Task: estimate the ML-r2SCAN with HSE06 band edges result for an Al-on-Ba antisite (AlBa) in triclinic AlYBa2Se5 (P-1, triclinic) (remark: further charges may be stable).
Answer: (0/-) CTL above the VBM 1.85 eV

Q: What does ML-HSE06 hybrid DFT give for Ca-site Rh (RhCa) in orthorhombic CaSO4 (calcium sulphate) (Cmcm, orthorhombic) (remark: further charges may be stable)?
A: The (0/-) CTL above the VBM is 4.87 eV.

Task: estimate the ML-r2SCAN+rVV10 with HSE06 band edges result for a vacant Sc site (VSc) in monoclinic ScAgCaTe3 (P21/m, monoclinic) (remark: further charges may be stable).
Answer: (0/-) CTL above the VBM 0.00 eV

Q: What does ML-DD-RSH-CAM give for S-site N (NS) in tetragonal InCd2AgS4 (I-42m, tetragonal) (remark: further charges may be stable)?
A: The (0/-) CTL above the VBM is 1.12 eV.

Q: What does ML-r2SCAN with HSE06 band edges give for Cu-site Ir (IrCu) in orthorhombic CuBTe2 (Pna21, orthorhombic) (remark: further charges may be stable)?
A: The (0/-) CTL above the VBM is 0.80 eV.

Task: estimate the ML-HSE06 hybrid DFT result for Be on B's site in Ca3BN3 (P4/mmm) (remark: further charges may be stable).
Answer: (0/-) CTL above the VBM 0.00 eV

Q: What does ML-r2SCAN with HSE06 band edges give for a Sb interstitial (Sb_i) in monoclinic ScSbO4 (P2/c, monoclinic) (remark: further charges may be stable)?
A: The (0/-) CTL above the VBM is 4.13 eV.

Task: estimate the ML-HSE06 hybrid DFT result for Zr-site Sc (ScZr) in cubic ZrSr6O8 (Fm-3m, cubic) (remark: further charges may be stable).
Answer: (0/-) CTL above the VBM 1.03 eV